Within ML-DFT (r2SCAN), amorphous S68Nb27Mg5 oxide (remark: a learned potential made the glass) is found to have a predicted gap with tail states of 2.91 eV.
ordered RaGa2Si0.5Ge0.5Se6 in C2, monoclinic was studied in ML-DFT (r2SCAN), where its electronic permittivity by r2SCAN equals 6.07.
Within ML-hybrid DFT (HSE06), K2HfI2Br4 in P4mm, tetragonal is found to have a predicted band gap of 3.52 eV.
Within ML-DFT (r2SCAN), ordered Sr0.5Ca1.5La6In3Ir6 in P-3m1, trigonal is found to have a formation energy of -0.69 eV per atom.
Within ML-r2SCAN+rVV10, HgGa3Sb4 in I-42m, tetragonal is found to have a bulk modulus of 51.3 GPa.
tetragonal CuGaS2 (101)/tetragonal MnO2 (100) was studied in ML-r2SCAN+rVV10 with HSE06 band edges, where its valence offset (film less substrate) equals 0.98 eV.
Mo on AlGaN2(000-1) was studied in ML-DFT (r2SCAN), where its interface energy equals 1.45 J/m².
Within ML-DFT (r2SCAN), Rb2LiRhF6 in Pc, monoclinic is found to have a shear modulus of 19.9 GPa.
a film of Co2Si on SiGe (110) was studied in ML-DFT (r2SCAN), where its interface energy equals 1.07 J/m².
the (112) Ta4TlTe2 surface in I4/mmm, tetragonal was studied in ML-DFT (r2SCAN), where its surface energy equals 0.71 J/m².
the Au (100)/GaSe monolayer junction was studied in ML-r2SCAN+rVV10, where its unrelaxed work of separation equals 0.55 J/m².
Within ML-r2SCAN+rVV10 with HSE06 band edges, Ir (111) deposited on rock salt-structured LiF (001) is found to have an electron barrier of 6.68 eV.
Hf2NiN in Cmcm, orthorhombic was studied in ML-DFT (r2SCAN), where its resistivity at 300 K equals 34.0 μΩ cm.
Within ML-r2SCAN+rVV10, amorphous B29Al9.8Si8O11.2N42 (remark: a learned potential made the glass) is found to have a formation energy of -1.39 eV/atom.
NpIBr6 in C2/m, monoclinic was studied in ML-r2SCAN+rVV10, where its formation energy equals -0.97 eV per atom.
4H SiC(10-10) on I-42d CuBSe2(101), fit 2 was studied in ML-r2SCAN+rVV10 with HSE06 band edges, where its valence offset (film less substrate) equals -0.93 eV.